# A fitted model's guesses for possibly hypothetical materials (not simulated directly)

Within ML-r2SCAN+rVV10, hexagonal Sr2RhCuFe2 in P-6m2, hexagonal is found to have a stiffness matrix element C33 of 81 GPa.

Within ML-DFT (r2SCAN), Ca4GeAu2 in R-3m is found to have a stiffness matrix element C33 of 64 GPa.

Within ML-DFT (r2SCAN), monoclinic Y2TiZn6Cu3 in P2, monoclinic is found to have a stiffness matrix element C33 of 157 GPa.

Within ML-DFT (r2SCAN), Ti7Mn3Fe18Ge11 in R3m is found to have a stiffness matrix element C33 of 355 GPa.

orthorhombic MgV5Sb2 in Ccce, orthorhombic was studied in ML-DFT (r2SCAN), where its stiffness matrix element C33 equals 168 GPa.

orthorhombic ScHfCuGa3 in Fmmm, orthorhombic was studied in ML-DFT (r2SCAN), where its stiffness matrix element C33 equals 211 GPa.

rhombohedral Hf2AlN in R-3m, rhombohedral was studied in ML-DFT (r2SCAN), where its stiffness matrix element C33 equals 261 GPa.

Within ML-DFT (r2SCAN), orthorhombic Hf2TiN3 in Immm, orthorhombic is found to have a stiffness matrix element C33 of 513 GPa.

Within ML-DFT (r2SCAN), NdGe4Ir8 in I4/mmm is found to have a stiffness matrix element C33 of 369 GPa.

Within ML-r2SCAN+rVV10, triclinic As2OSe2 in P-1, triclinic is found to have a stiffness matrix element C33 of 43 GPa.

Within ML-DFT (r2SCAN), hexagonal Ca2La2Co in P6_3/mmc, hexagonal is found to have a stiffness matrix element C33 of 45 GPa.

trigonal GdPdSbO6 in P312, trigonal was studied in ML-DFT (r2SCAN), where its stiffness matrix element C33 equals 184 GPa.

hexagonal Sc4CuGeC2 in P-6m2, hexagonal was studied in ML-DFT (r2SCAN), where its stiffness matrix element C33 equals 178 GPa.

Within ML-r2SCAN+rVV10, trigonal PdSeS in P3m1, trigonal is found to have a stiffness matrix element C33 of 67 GPa.

Within ML-DFT (r2SCAN), orthorhombic KNaNi2O4 in Cmm2, orthorhombic is found to have a stiffness matrix element C33 of 122 GPa.

orthorhombic ErCrNi4 in Pbam, orthorhombic was studied in ML-DFT (r2SCAN), where its stiffness matrix element C33 equals 267 GPa.